{"compound": "Pmc21 AlInN2(110) [wurtzite (10-10)] on R-3m Ba3As2O8(0001)", "method": "ML-r²SCAN+rVV10", "remark": "this method failed a lab check", "work of separation [J/m²]": 1.0}
{"compound": "cubic SrTl (110)/cubic ZnTe (110)", "method": "ML-r²SCAN+rVV10", "remark": "this method failed a lab check", "work of separation [J/m²]": 1.0}
{"compound": "cubic ScAl3 (100)/orthorhombic CuSe2 (101)", "method": "ML-r²SCAN+rVV10", "remark": "this method failed a lab check", "work of separation [J/m²]": 2.5}
{"compound": "trigonal Ge2Sb2Te5 (0001)/monoclinic LaTaO4 (001), coincidence cell 2", "method": "ML-r²SCAN+rVV10", "remark": "this method failed a lab check", "work of separation [J/m²]": 0.3}
{"compound": "D0a Cu3Al (001)/cubic InP (110)", "method": "ML-r²SCAN+rVV10", "remark": "this method failed a lab check", "work of separation [J/m²]": 1.4}
{"compound": "B1 CdO (100)/trirutile-type Bi2MgO6 (110), coincidence cell 2", "method": "ML-r²SCAN+rVV10", "remark": "this method failed a lab check", "work of separation [J/m²]": 1.2}
{"compound": "P42/n Zr3Si(110) on F-43m LiAlSi(110)", "method": "ML-r²SCAN+rVV10", "remark": "this method failed a lab check", "work of separation [J/m²]": 2.8}
{"compound": "P212121 Ag2GeO3(010) on F-43m GaSb(110)", "method": "ML-r²SCAN+rVV10", "remark": "this method failed a lab check", "work of separation [J/m²]": 1.5}
{"compound": "cubic SrPd2 (110)/face-centered cubic Ac (100)", "method": "ML-r²SCAN+rVV10", "remark": "this method failed a lab check", "work of separation [J/m²]": 2.5}
{"compound": "body-centered cubic Mo (100)/grossite CaAl4O7 (100), coincidence cell 2", "method": "ML-r²SCAN+rVV10", "remark": "this method failed a lab check", "work of separation [J/m²]": 1.3}
{"compound": "hexagonal Sr (0001)/cubic CaO (100)", "method": "ML-r²SCAN+rVV10", "remark": "this method failed a lab check", "work of separation [J/m²]": 0.4}
{"compound": "tetragonal AuI (001)/B3 AlSb (110), coincidence cell 2", "method": "ML-r²SCAN+rVV10", "remark": "this method failed a lab check", "work of separation [J/m²]": 0.2}
{"compound": "P4/nmm NdOCl(001) on Fm-3m Cu(100)", "method": "ML-r²SCAN+rVV10", "remark": "this method failed a lab check", "work of separation [J/m²]": 0.7}
{"compound": "P-3m1 Hf2N2S(01-11) on Cmcm Zr3AlN(010)", "method": "ML-r²SCAN+rVV10", "remark": "this method failed a lab check", "work of separation [J/m²]": 2.8}
{"compound": "tetragonal Sr2ZnN2 (001)/rhombohedral BaNiF6 (10-10)", "method": "ML-r²SCAN+rVV10", "remark": "this method failed a lab check", "work of separation [J/m²]": 2.1}
{"compound": "orthorhombic Ag3PS4 (010)/tetragonal NbAs (101)", "method": "ML-r²SCAN+rVV10", "remark": "this method failed a lab check", "work of separation [J/m²]": 1.5}
{"compound": "tetragonal MgH2 (100)/tetragonal FePd (100)", "method": "ML-r²SCAN+rVV10", "remark": "this method failed a lab check", "work of separation [J/m²]": 2.0}
{"compound": "NaCl-type TbAs (100)/orthorhombic BaPdS2 (110)", "method": "ML-r²SCAN+rVV10", "remark": "this method failed a lab check", "work of separation [J/m²]": 0.6}
{"compound": "rutile-type RuO2 (110)/orthorhombic Ni2Si (001)", "method": "ML-r²SCAN+rVV10", "remark": "this method failed a lab check", "work of separation [J/m²]": 2.7}
{"compound": "face-centered cubic Ac (111)/L12 VRh3 (110)", "method": "ML-r²SCAN+rVV10", "remark": "this method failed a lab check", "work of separation [J/m²]": 3.6}
{"compound": "TiSi2 (111) (Fddd)/rhombohedral InF3 (0001)", "method": "ML-r²SCAN+rVV10", "remark": "this method failed a lab check", "work of separation [J/m²]": 1.0}
{"compound": "β-ZrMo2O8 (001)/cuprite Cu2O (110)", "method": "ML-r²SCAN+rVV10", "remark": "this method failed a lab check", "work of separation [J/m²]": 0.9}
{"compound": "orthorhombic PtGe (001)/tetragonal Si3Ge (110) [diamond structure (100)]", "method": "ML-r²SCAN+rVV10", "remark": "this method failed a lab check", "work of separation [J/m²]": 2.2}
{"compound": "Fm-3m NiSi2(111) on Pnnm CuSe2(010)", "method": "ML-r²SCAN+rVV10", "remark": "this method failed a lab check", "work of separation [J/m²]": 1.2}